crystal, method, remark, predicted Tauc bandgap E_g [eV]
non-crystalline Zr29.1Hf3.4Zn1.4O66.2, ML-r²SCAN with HSE06's shift, a learned potential made the glass; this method failed a lab check, 5.09
"non-crystalline Al–Ga–Zr–O (17.1 at.% Al, 11 at.% Ga, 9.9 at.% Zr and 62 at.% O)", ML-r²SCAN with HSE06's shift, a learned potential made the glass; this method failed a lab check, 5.24